SrTiO3 (space group Imma)
functional: ML-r2SCAN
remark: without LO-TO splitting
top optical phonon: 807 cm⁻¹

Hf<sub>3</sub>Ir<sub>5</sub> (space group Cmmm)
functional: ML-r2SCAN
remark: without LO-TO splitting
top optical phonon: 202 cm⁻¹

CuAuS<sub>3</sub> (space group C2/c)
functional: ML-r²SCAN+rVV10
remark: without LO-TO splitting
top optical phonon: 457 cm⁻¹

AlB<sub>15</sub>As<sub>8</sub>P<sub>8</sub> (space group C2)
functional: ML-r²SCAN+rVV10
remark: without LO-TO splitting
top optical phonon: 801 cm⁻¹

KNO3 (space group F222)
functional: ML-B3LYP
remark: without LO-TO splitting
top optical phonon: 1429 cm⁻¹

Fr3Co2F9 (space group C2/c)
functional: ML-r²SCAN+U
remark: without LO-TO splitting
top optical phonon: 567 cm⁻¹

Ni<sub>8</sub>IrS<sub>8</sub> (space group Fm-3m)
functional: ML-r2SCAN
remark: without LO-TO splitting
top optical phonon: 427 cm⁻¹

SeSnRuO<sub>6</sub> (space group P4<sub>2</sub>nm)
functional: ML-PBEsol+U
remark: without LO-TO splitting
top optical phonon: 748 cm⁻¹

PaGeO<sub>4</sub>Cl (space group C2/m)
functional: ML-r2SCAN
remark: without LO-TO splitting
top optical phonon: 900 cm⁻¹

Li2Sr2(SO4)3 (space group I213)
functional: ML-HSE06
remark: without LO-TO splitting
top optical phonon: 1217 cm⁻¹

ZnNi<sub>2</sub>WO<sub>6</sub> (space group P-3m1)
functional: ML-r2SCAN
remark: without LO-TO splitting
top optical phonon: 818 cm⁻¹

BaCNO<sub>4</sub> (space group P-1)
functional: ML-r2SCAN
remark: without LO-TO splitting
top optical phonon: 1779 cm⁻¹